Within ML-r2SCAN+rVV10, ZrCoBi(110)/LaLuO3(001) (remark: this method failed a lab check) is found to have a work of separation (WoS) of 2.2 J/m^2.

Interstitial oxygen (O_i) in TiZnO3 [Pm-3m] was studied in an ML model of the study of a defect (r2SCAN, against HSE06's band edges) (remark: further charges may be stable), where its formation energy of the defect with the Fermi level at mid-gap, under growth conditions that favour it equals 2.4 eV.

Within ML-r2SCAN with hybrid band edges, the interface between a-Pr2Hf2O7 and GaN (remark: a learned potential made the glass; this method failed a lab check; 4f levels left out) is found to have a conduction band discontinuity (Pr2Hf2O7 relative to GaN) of 1.7 eV.

S and Se on each other's sites in ordered SnSe0.5S0.5 [Pmc21] (charge: 0) was studied in ML-r2SCAN+rVV10, where its E_f (close antisite pair) equals 0.0 eV.

a crystalline WAlN2/a-ZrO2 gate stack, with 7 interfacial O atoms per nm² was studied in ML-r2SCAN (remark: a learned potential made the glass), where its unrelaxed work of separation equals 4.8 J/m^2.

NaSr5Sn2Bi8 [P2] was studied in ML-r2SCAN+rVV10, where its plasma frequency ωp equals 3.4 eV.

Within ML-HSE06+SOC, the In0.0625Ga0.9375As0.5Sb0.5/GaSb0.25As0.75 heterojunction (substrate: In0.1875Ga0.8125As(001)) (remark: this method failed a lab check) is found to have a ΔEv (In0.0625Ga0.9375As0.5Sb0.5 relative to GaAs0.75Sb0.25) of 0.3 eV.

ThSnMg2N4 [I-42m] was studied in ML-r2SCAN, where its effective mass of electrons equals 0.3 m_e.

Within an ML model of the study of adsorption in HSE06 (starting from r2SCAN's structures), the BiPtSb (100) surface [P21/c] is found to have a ΔE_H* (HSE06) of 0.0 eV.

P-6m2 WC(10-10) on P-4m2 InGaAs2(100) [zincblende (110)], fit 3 was studied in ML-r2SCAN+rVV10 with HSE06 band edges (remark: this method failed a lab check), where its Schottky barrier to the conduction band equals -0.3 eV.

OsCl4 [Cmmm] was studied in ML-HSE06, where its estimated VBM–CBM gap equals 1.9 eV.

Within ML-r2SCAN, the Ti3Sc4O12 (10-1) surface [P-1] is found to have an IP of 6.7 eV.